YNiSb(110)/Bi2Sn2O7(110) interface; ML-r2SCAN+rVV10 (remark: this method failed a lab check); separation work: 1.6 J m⁻²
La5LuAuSe4O (P2, #3); ML-r2SCAN; estimated bandgap energy: 0.0 eV